Output of a DFT surrogate for real and hypothetical materials (not first-principles results)

When La5Au2O2 (Fmmm) is calculated with ML-r2SCAN+rVV10, the states at Fermi level is 0.64 per eV per atom.